| formula | symmetry | case | method | remark | result |
|---|---|---|---|---|---|
| Rh in Pt at 450 K | - | - | ML-r²SCAN | - | GB segregation free energy 0.06 eV |
| cadmium silicon arsenide (110)/CaO₂H₂ (0001) heterojunction | - | - | ML-r2SCAN+rVV10 with HSE06 band edges | - | valence band lineup (CdSiAs₂ measured from CaO₂H₂) 0.98 eV |
| Ag₆HfZn₆ | P6/mmm | - | ML-r²SCAN | - | estimated E_gap 0.00 eV |
| amorphous Zr83P14Al3 | - | - | ML-r²SCAN | a learned potential made the glass | energy of formation ΔE_f -0.38 eV atom⁻¹ |
| Rb₃S₃TaTe | P1 | - | ML-r2SCAN+rVV10 | - | shear modulus μ 6.6 GPa |
| interface of Si₀.₆₂₅Ge₀.₃₁₂₅Sn₀.₀₆₂₅ with AlAsP (P content 56.25%), coherently strained to (110)-oriented GaAs | - | - | ML-HSE06 + SOC | this method failed a lab check | conduction band lineup (AlAs₀.₄₃₇₅P₀.₅₆₂₅ measured from Si₀.₆₂₅Ge₀.₃₁₂₅Sn₀.₀₆₂₅) 0.04 eV |
| AsHfNaO₅ | Pna2₁ | - | ML-r²SCAN | without LO-TO splitting | maximum zone-center phonon frequency (no LO-TO splitting) 972 cm⁻¹ |
| CaPt | P6₃/mmc | - | ML-PBEsol | - | formation enthalpy -0.84 eV atom⁻¹ |
| hafnium nitride (100)/single-layer MoSi₂N₄ | - | - | ML-r2SCAN+rVV10 | - | unrelaxed work of separation W_sep 0.83 J m-2 |
| YZr9Ga2 | C2 | (11-1) surface | ML-RPBE | - | E_ads(C) from RPBE 0.28 eV |
| Fd-3m MgIn2S4(100) on Pm-3m CsPbCl3(110), fit 2 | - | - | ML-r2SCAN+rVV10 with HSE06 band edges | - | valence band lineup (MgIn₂S₄ measured from CsPbCl₃) -1.56 eV |
| melt-quenched amorphous (HfO₂)₀.₇₅₃(SiO₂)₀.₁₇₂(Ta₂O₅)₀.₀₇₅ | - | - | ML-r2SCAN+rVV10 | a learned potential made the glass | ρ 8.06 g/cm³ |
| GaGeNSr₂ | P2₁/m | aluminum-on-germanium substitution | ML-r2SCAN with HSE06 band edges | further charges may be stable | acceptor level (0/-) above E_v 0.13 eV |
| Cu₁₂Na₃Te₈Tl | R-3m | - | ML-r²SCAN | - | shear modulus μ 12.6 GPa |
| Ca3Sc32Ir2Pd6Rh12 | P31m | - | ML-r²SCAN | - | K_0 87 GPa |
| lanthanum niobate on 4H-SiC | - | - | ML-r2SCAN with hybrid band edges | a learned potential made the glass; this method failed a lab check | conduction band offset (LaNbO₄ relative to 4H-SiC) -0.06 eV |
| AlAs0.3125Sb0.6875/In0.6875Al0.3125As0.375P0.625 on GaAs(001) | - | - | ML-HSE06 + SOC | this method failed a lab check | conduction band lineup (In₀.₆₈₇₅Al₀.₃₁₂₅As₀.₃₇₅P₀.₆₂₅ measured from AlAs₀.₃₁₂₅Sb₀.₆₈₇₅) 0.10 eV |
| melt-quenched amorphous (Ta₂O₅)₀.₂₆₇(Al₂O₃)₀.₂₆(ZrO₂)₀.₂₄₄(SiO₂)₀.₂₂₉ | - | - | ML-r2SCAN+rVV10 | a learned potential made the glass | energy of formation ΔE_f -3.16 eV atom⁻¹ |
| amorphous SiO₂/HfO₂ stack with an oxide layer whose cations are 75% actinium and 25% scandium | - | - | ML-r²SCAN | a learned potential made the glass; this method failed a lab check; the HfO2 is largely crystalline | threshold voltage shift -0.518 V |
| hexagonal silicon nitride (10-10)/YAG (110) heterojunction | - | - | ML-r2SCAN+rVV10 with HSE06 band edges | - | valence band lineup (Si₃N₄ measured from Y₃Al₅O₁₂) 1.89 eV |
| B₆O₁₂Pu | R-3 | - | ML-HSE06 | - | estimated E_gap 2.87 eV |
| CNi₄O₁₂Zr₃ | Pm | - | ML-r²SCAN | - | shear modulus μ 72 GPa |
| ZnFeS2 | P-4m2 | P on S's site, in the growth that favours it most | ML-r2SCAN+rVV10 with HSE06 band edges | further charges may be stable | defect formation energy at mid-gap 0.94 eV |
| F₆PaRb | Cmme | (0 0 1)-oriented surface, from the bulk band edges | ML-r²SCAN | - | VBM depth below vacuum 9.26 eV |
| rubidium bromide (100) on top of strontium yttrium oxide (001) | - | - | ML-r2SCAN+rVV10 | this method failed a lab check | work of separation W_sep 0.46 J m-2 |
| CaCd₂O₁₂Sr₃W₂ | P-3m1 | (10-13)-oriented surface, from the bulk band edges | ML-r²SCAN | - | VBM depth below vacuum 6.23 eV |
| Nb₈O₄₈Sb₇ScTi₈ | P1 | (1 -1 1)-oriented surface | ML-r²SCAN | - | surface energy per unit area 0.90 J m-2 |
| H₃ISr₂ | P-3m1 | (0001)-oriented surface, from the bulk band edges | ML-r²SCAN | - | VBM depth below vacuum 5.02 eV |
| As₂Cl₉RbTl₂ | P-3m1 | - | ML-r2SCAN+rVV10 | - | hole effective mass m_h* 1.20 m_0 |
| NbNi₃/H-terminated diamond (111) | - | - | ML-r²SCAN | - | interfacial energy per unit area (γ_int) 1.29 J m-2 |
| I4/mmm MoSi2(001) on Cmcm InVO4(010), fit 2 | - | - | ML-r2SCAN+rVV10 with HSE06 band edges | this method failed a lab check | Schottky barrier to the conduction band 1.09 eV |
| Cu₂SiTe₄Zn | Pmn2₁ | oxygen interstitial | an ML model of the study of a defect (r2SCAN+rVV10, against HSE06's band edges) | further charges may be stable | defect formation enthalpy at mid-gap E_F under the growth conditions most favourable to the defect 2.64 eV |